Ge3CO8 (P21/c); ML-DFT-r2SCAN; modulus of rigidity 123 GPa
TiZn2Pd9 (P4/mmm); ML-DFT-r2SCAN; predicted band-gap energy 0.00 eV
Zr in Rh at 800 K; ML-DFT-r2SCAN; grain boundary segregation free energy -0.53 eV
MgS0.1875Se0.8125/GaAs0.25Sb0.75, (001) orientation, at the in-plane lattice constant of InP; ML-HSE06+SOC (remark: this method failed a lab check); ΔEv (MgS0.1875Se0.8125 relative to GaAs0.25Sb0.75) -2.42 eV
Sr2FeSe2O6Cl2 (Pnnm); ML-DFT-HSE06; ion-clamped dielectric constant 3.12
SrSn0.25Ti0.75O3/NaTa0.5Sb0.5O3 on Ba0.5Pb0.5TiO3(001); an ML model of a dielectric-dependent hybrid+SOC (remark: this method failed a lab check); ΔEv (SrSn0.25Ti0.75O3 relative to NaTa0.5Sb0.5O3) 0.55 eV
Tl2Fe3S2(0001) (R-3m); ML-RPBE; work function 3.94 eV
amorphous Nb–Se (28 at.% Nb and 72 at.% Se); ML-r2SCAN+rVV10 (remark: a learned potential made the glass); density 4.72 g/cm³
Au2Cu2Ca2Sr (R-3m); ML-DFT-HSE06; predicted band-gap energy 0.00 eV
Zn4Cu8La (I4/mmm); ML-DFT-r2SCAN; unscreened plasma frequency 5.03 eV
AlInSr2S5 (Cmc2_1); ML-DFT-r2SCAN; conduction-band effective mass 0.50 m0
Hg2TeO(320) (Pna2_1); ML-r2SCAN+rVV10; surface energy σ 0.27 J/m²